# Predictions of a model fitted to DFT for real and hypothetical materials (not first-principles results)

With ML-r2SCAN+rVV10, we obtain for Fd-3m Pd13Te3(100) on P63/mmc CaIn2P2(0001), fit 2 a d_min (film–substrate) of 2.53 Å.
Calculations on a film of cubic LaCd (100) on orthorhombic Bi2TeO5 (100) with ML-r2SCAN+rVV10 yield a d_min (film–substrate) of 2.27 Å.
Calculations on a film of rhombohedral CuAlO2 (01-12) on tetragonal SrHCl (001) with ML-r2SCAN+rVV10 yield a d_min (film–substrate) of 2.66 Å.
Calculations on a film of tetragonal FePt (001) on bixbyite Dy2O3 (110) with ML-r2SCAN+rVV10 yield a d_min (film–substrate) of 1.93 Å.
Calculations on a film of tetragonal FePt (001) on tetragonal Ba4As2O (110) with ML-r2SCAN+rVV10 yield a d_min (film–substrate) of 2.63 Å.
With ML-r2SCAN+rVV10, we obtain for a film of tetragonal Dy2O2Te (103) on cubic InP (110) a d_min (film–substrate) of 2.26 Å.
Calculations on a film of cubic LiBr (100) on B1 HoS (100) with ML-r2SCAN+rVV10 yield a d_min (film–substrate) of 2.66 Å.
With ML-r2SCAN+rVV10, we obtain for a film of cubic Laves phase NdMg2 (100) on cubic BeS (110) a d_min (film–substrate) of 2.51 Å.
Calculations on a film of orthorhombic RuAs2 (010) on trigonal Cs2PtC2 (10-10) with ML-r2SCAN+rVV10 yield a d_min (film–substrate) of 3.56 Å.
With ML-r2SCAN+rVV10, we obtain for R-3m RbSmO2(10-14) on R-3m RbTmS2(0001) a d_min (film–substrate) of 2.89 Å.
Calculations on a film of hexagonal PdTe (10-10) on full-Heusler Co2MnAl (110) with ML-r2SCAN+rVV10 yield a d_min (film–substrate) of 2.47 Å.
Calculations on a film of hexagonal Cr2AlC (0001) on monoclinic CuAl (11-2) with ML-r2SCAN+rVV10 yield a d_min (film–substrate) of 2.42 Å.
Calculations on a film of tetragonal Zr3Si (100) on tetragonal Pt2Si (112) with ML-r2SCAN+rVV10 yield a d_min (film–substrate) of 2.49 Å.
With ML-r2SCAN+rVV10, we obtain for R-3m Sr3V2O8(0001) on F-43m GaAs(111)B a d_min (film–substrate) of 1.89 Å.
Calculations on a film of hexagonal Ti2InN (0001) on hexagonal ZrB2 (0001) with ML-r2SCAN+rVV10 yield a d_min (film–substrate) of 2.43 Å.
With ML-r2SCAN+rVV10, we obtain for a film of cubic PbTiO3 (100) on antifluorite Rh2P (100) a d_min (film–substrate) of 2.11 Å.
With ML-r2SCAN+rVV10, we obtain for a film of HfO2 (010) (Pbca) on tetragonal AgYTe2 (001) a d_min (film–substrate) of 2.17 Å.
Calculations on a film of rhombohedral LaCuO2 (01-12) on trigonal CaMg2N2 (0001) with ML-r2SCAN+rVV10 yield a d_min (film–substrate) of 2.03 Å.
Calculations on P-3m1 BaMg2Bi2(0001) on Pnma YScO3(001), fit 2 with ML-r2SCAN+rVV10 yield a d_min (film–substrate) of 1.93 Å.
With ML-r2SCAN+rVV10, we obtain for a film of cubic InAs (110) on MgCu2-type ScNi2 (111) a d_min (film–substrate) of 2.32 Å.
With ML-r2SCAN+rVV10, we obtain for a film of hexagonal Hf5Si3 (10-10) on trigonal BaSb2O6 (10-11) a d_min (film–substrate) of 1.98 Å.
Calculations on a film of cubic ZnSe (100) on cubic HfC (100) with ML-r2SCAN+rVV10 yield a d_min (film–substrate) of 2.02 Å.
Calculations on I4/mmm Ca4P2O(101) on P63/mmc V2AlC(0001) with ML-r2SCAN+rVV10 yield a d_min (film–substrate) of 2.40 Å.
Calculations on a film of tetragonal ZnSnP2 (100) on hexagonal ZnO (10-10) with ML-r2SCAN+rVV10 yield a d_min (film–substrate) of 1.90 Å.
Calculations on a film of cubic K2O (110) on cubic BaO (100) with ML-r2SCAN+rVV10 yield a d_min (film–substrate) of 2.61 Å.
With ML-r2SCAN+rVV10, we obtain for a film of body-centered cubic Na (110) on hexagonal MoN (11-20) a d_min (film–substrate) of 2.31 Å.
With ML-r2SCAN+rVV10, we obtain for a film of tetragonal Ti5Si4 (100) on face-centered cubic Au (111) a d_min (film–substrate) of 2.43 Å.
Calculations on a film of trigonal TiTe2 (0001) on tetragonal Ca2ZnN2 (001) with ML-r2SCAN+rVV10 yield a d_min (film–substrate) of 3.25 Å.
Calculations on a film of orthorhombic InPO4 (011) on rhombohedral NaInSe2 (10-14) with ML-r2SCAN+rVV10 yield a d_min (film–substrate) of 2.21 Å.
With ML-r2SCAN+rVV10, we obtain for a film of tetragonal Mo5Si3 (110) on cubic NiAl (110) a d_min (film–substrate) of 2.35 Å.
Calculations on a film of cubic PbS (110) on cubic ScSe (100) with ML-r2SCAN+rVV10 yield a d_min (film–substrate) of 2.54 Å.
With ML-r2SCAN+rVV10, we obtain for a film of orthorhombic Bi2GeO5 (100) on cubic SrTiO3 (110) a d_min (film–substrate) of 2.03 Å.